Machine-learning estimates, not calculations

When Cs(110) [Im-3m] on CaAg(001) [Cmcm] is calculated with surrogate r²SCAN+rVV10, the work per unit area to separate the interface into two free surfaces is 0.51 J/m². When the Cu<sub>3</sub>Au(111)/Sr-ended SrHfO<sub>3</sub>(010) interface is calculated with surrogate r²SCAN+rVV10 (remark: this method failed a lab check: a work of adhesion's change between two substrates), the reversible work per unit area to separate the interface into two free surfaces is 0.99 J/m². When Ta(110) [Im-3m] on HfB<sub>2</sub>(11-20) [P6/mmm] is calculated with surrogate r²SCAN+rVV10, the work per unit area to separate the interface into two free surfaces is 4.95 J/m². When Cmcm SrSn(001) on Pm-3m MgAu(100) is calculated with surrogate r²SCAN+rVV10, the work per unit area to separate the interface into two free surfaces is 1.71 J/m². When Ag(111) [Fm-3m] on Ag<sub>2</sub>BaS<sub>2</sub>(0001) [P-3m1] is calculated with surrogate r²SCAN+rVV10 (remark: this method failed a lab check: work of separation), the work per unit area to separate the interface into two free surfaces is 1.14 J/m². When V(111) [Im-3m] on YSF(0001) [P6<sub>3</sub>/mmc] is calculated with surrogate r²SCAN+rVV10 (remark: this method failed a lab check: work of separation), the work per unit area to separate the interface into two free surfaces is 1.79 J/m². We ran surrogate r²SCAN+rVV10 on Os(0001) on TiAl-ended Ti3AlC(001) (antiperovskite structure) (remark: this method has passed no lab check, and failed one on pairs that react) and found that its reversible work per unit area to separate the interface into two free surfaces is 4.48 J/m². When the Fe(110)/Ta<sub>2</sub>O<sub>5</sub>(100) interface is calculated with surrogate r²SCAN+rVV10 (remark: this method failed a lab check: a work of adhesion's change between two substrates), the reversible work per unit area to separate the interface into two free surfaces is 1.62 J/m². When VRh<sub>3</sub>(111) [Pm-3m] on NdMg<sub>2</sub>(111) [Fd-3m] is calculated with surrogate r²SCAN+rVV10, the work per unit area to separate the interface into two free surfaces is 3.28 J/m². When AlP(100) [F-43m] on Cu<sub>3</sub>NbSe<sub>4</sub>(100) [P-43m] is calculated with surrogate r²SCAN+rVV10, the work per unit area to separate the interface into two free surfaces is 1.01 J/m². We ran surrogate r²SCAN+rVV10 on Fm-3m Co2MnGe(110) on P42/mnm MgH2(110) (remark: this method failed a lab check: work of separation) and found that its work per unit area to separate the interface into two free surfaces is 1.49 J/m². When Ce(111) on TaN(11−20) (ε-TaN structure) is calculated with surrogate r²SCAN+rVV10 (remark: this method has passed no lab check, and failed one on pairs that react), the reversible work per unit area to separate the interface into two free surfaces is 3.2 J/m². When Ru(10-10) [P6<sub>3</sub>/mmc] on Pt<sub>2</sub>Si(101) [I4/mmm] is calculated with surrogate r²SCAN+rVV10, the work per unit area to separate the interface into two free surfaces is 3.68 J/m². We ran surrogate r²SCAN+rVV10 on C(100) [Fd-3m] on BiVO<sub>4</sub>(11-1) [C2/c] and found that its work per unit area to separate the interface into two free surfaces is 1.06 J/m². We ran surrogate r²SCAN+rVV10 on ScPt<sub>3</sub>(110) [Pm-3m] on YGe(010) [Cmcm] and found that its work per unit area to separate the interface into two free surfaces is 4.12 J/m². We ran surrogate r²SCAN+rVV10 on the Al(001)/HfSiO<sub>4</sub>(101) interface (remark: this method failed a lab check: a work of adhesion's change between two substrates) and found that its reversible work per unit area to separate the interface into two free surfaces is 1.21 J/m². We ran surrogate r²SCAN+rVV10 on P-6m2 ZrTe(10-11) on Pm-3m LaZn(110) and found that its work per unit area to separate the interface into two free surfaces is 2.19 J/m². We ran surrogate r²SCAN+rVV10 on Pnma Co2Si(101) on Im-3m Ta(110) and found that its work per unit area to separate the interface into two free surfaces is 5.68 J/m². When the V(110)/TiSi(210) interface is calculated with surrogate r²SCAN+rVV10 (remark: this method has passed no lab check, and failed one on pairs that react), the reversible work per unit area to separate the interface into two free surfaces is 4.13 J/m². We ran surrogate r²SCAN+rVV10 on Nb<sub>2</sub>AlC(0001) [P6<sub>3</sub>/mmc] on SrHg(110) [Pm-3m] and found that its work per unit area to separate the interface into two free surfaces is 2.28 J/m². When Sc<sub>3</sub>InN(100) [Pm-3m] on MoC(10-10) [P-6m2] is calculated with surrogate r²SCAN+rVV10, the work per unit area to separate the interface into two free surfaces is 4.04 J/m². When ScRh<sub>3</sub>(100) [Pm-3m] on BN(100) [F-43m] is calculated with surrogate r²SCAN+rVV10 (remark: this method failed a lab check: work of separation), the work per unit area to separate the interface into two free surfaces is 3.47 J/m². We ran surrogate r²SCAN+rVV10 on Rh(110) [Fm-3m] on AgScSe<sub>2</sub>(10-10) [P-3m1] (remark: this method failed a lab check: work of separation) and found that its work per unit area to separate the interface into two free surfaces is 2.21 J/m². When Pm-3m KMgH3(110) on Pnma Sb2Se3(100) is calculated with surrogate r²SCAN+rVV10, the work per unit area to separate the interface into two free surfaces is 0.39 J/m².